Surrogate-model predictions

## ZnGa3TeN3 (P1), N vacancy
ML-r²SCAN with HSE06 band edges results
remark: further charges may be stable
transition level above valence band (+1/0): 1.9 eV

## Rh2BiTe (P-6m2)
ML-r2SCAN results
bulk modulus: 133 GPa

## K0.5Na0.5TaO3/SrZr0.25Hf0.75O3 heterostructure, (001) orientation, at the in-plane lattice constant of Ba0.5Sr0.5HfO3
an ML model of a dielectric-dependent hybrid+SOC results
remark: this method failed a lab check
electron barrier from the first layer into the second: 2.1 eV

## SrCa2GeSe4 (C2/c)
ML-HSE06 results
electronic permittivity: 6.4

## Ba3Cu6Si6B5W3 (R-3m)
ML-r2SCAN results
predicted band gap: 0.0 eV

## amorphous Nb0.56Ge0.44O2.28
ML-r²SCAN with HSE06's shift results
remark: a learned potential made the glass; this method failed a lab check
predicted Tauc gap: 4.5 eV

## K2CN2 (C2/m), N_C
ML-r²SCAN with HSE06 band edges results
remark: further charges may be stable
transition level above valence band (+1/0): 1.8 eV

## Lu7Sc4In10Ni8(111) slab (P4/m)
ML-RPBE results
adsorption energy of C by RPBE: 1.9 eV

## Sn-terminated Zr2SnC(0001)–Pt3Sn(111) interface
ML-r²SCAN+rVV10 results
remark: this method failed a lab check
work of separation: 2.8 J/m²

## interface between Co3Nb and amorphous ZrO2
ML-r2SCAN results
remark: a learned potential made the glass
unrelaxed work of separation: 2.7 J/m²

## Zn2CrTa2O8 (P-1)
ML-HSE06 results
predicted band gap: 2.7 eV

## Pt5P4(10-2) slab (P2_1/c)
ML-RPBE results
adsorption energy of S by RPBE: -0.3 eV

## CaHfS3(001) slab (Pnma)
ML-r2SCAN results
surface energy: 0.7 J/m²

## GeH2(0001) slab (P-3m1)
ML-r²SCAN+rVV10 results
ionization potential: 5.7 eV

## Hf6Pt2Bi (R-3m), neutral Pt vacancy, Pt-rich
ML-r2SCAN results
defect formation energy: 3.7 eV

## Na8Pd4TeS7 (C2/m)
ML-r2SCAN results
hole mass: 2.1 m_e

## LiCd2SiAuS6 (P2_1/c), H_i
an ML model of the study of a defect (r²SCAN+rVV10, against HSE06's band edges) results
remark: further charges may be stable
defect's formation energy in mid-gap, under the growth that favours it: 0.9 eV

## NiS(11-20) grown on Ge(111)
ML-r²SCAN+rVV10 results
remark: this method failed a lab check
work of separation: 1.6 J/m²

## CrNi6Ge5 (Cmmm)
ML-r2SCAN results
bulk modulus: 158 GPa

## TiMo2Se4S2 (R3m)
ML-r²SCAN+rVV10 results
shear modulus: 31 GPa

## Pd2Si(10-10) on a triclinic HfZrO4(110) [baddeleyite (110)] substrate, fit 2
ML-r²SCAN+rVV10 with HSE06 band edges results
remark: this method failed a lab check
electron barrier: 1.7 eV

## Cu2WO4 (P-1)
ML-r2SCAN results
mean lattice thermal conductivity with one isotope of each element at 300 K by the Boltzmann equation in r2SCAN: 1.2 W/(m K)

## Zn3CdGa8Te16 (I-42m)
ML-r²SCAN+rVV10 results
energy of formation: -0.4 eV per atom

## Y2TiN3 (P-3m1)
ML-r2SCAN results
remark: without LO-TO splitting
top optical phonon: 602 cm⁻¹

## BaBi2S3O13(10-14) slab (R-3c)
ML-r²SCAN+U results
ionization potential: 7.1 eV

## K2NaPaO4 (P2/m)
ML-HSE06 results
predicted band gap: 4.9 eV

## P-4m2 Si3Ge(110) [diamond structure (100)] on C2/m Lu3SbO3(100)
ML-r²SCAN+rVV10 with HSE06 band edges results
valence offset (film less substrate): -0.8 eV

## Sc5LuN4 (Pmmm), (112) surface
ML-r2SCAN results
work function: 2.8 eV

## Y6TeO12 (R-3)
ML-r²SCAN, with HSE06's ε∞ results
static permittivity: 14

## NbCoRuIr (Pmmm)
ML-r2SCAN results
plasma frequency: 5.0 eV

## amorphous SiO2/HfO2 with an oxide layer of 50% Al and 50% La
ML-r2SCAN results
remark: a learned potential made the glass; this method failed a lab check; the HfO2 is largely crystalline
threshold shift: -0.35 V

## YBiTe3 (P2_1/m), Te_Bi
ML-r²SCAN+rVV10 with HSE06 band edges results
remark: further charges may be stable
transition level above valence band (0/-1): 0.8 eV